Estimated by a model fitted to DFT

beta-gallium oxide, vacancy–Li complex (V<sub>O</sub>–Li<sub>i</sub>) by surrogate HSE06 -> E<sub>bind</sub> for neutral defects (positive means attraction) 0.17 eV
α-Al2O3 (R-3c), P on O's site next to Si on Al's site by surrogate HSE06 (remark: shallow levels aren't counted) -> E(6+/4+) - E<sub>VBM</sub> 0.47 eV